Estimates for ideal, clean interfaces

Pm-3m Pd3Sn(100)/Cmcm YSi(010) interface; ML-predicted r²SCAN+rVV10; work of separation W_sep: 3.18 J/m2